Compound	Space group	System	Theory	Remark	Result
Ba4DyY3Ag4Te12	P63, hexagonal	-	ML-r²SCAN+rVV10	without LO-TO splitting	highest Γ-point phonon frequency 174 cm^-1
Zr6V3Si4Ge3	Pmma, orthorhombic	-	ML-r²SCAN+rVV10	-	K0 151 GPa
Ti3MnCd6F22	I-4, tetragonal	300 K	ML-r²SCAN+U	-	monoisotopic lattice thermal conductivity 1.12 W/(m·K)
Cs2MgF4	I4/mmm	-	ML-DFT (r2SCAN)	-	estimated band gap 7.20 eV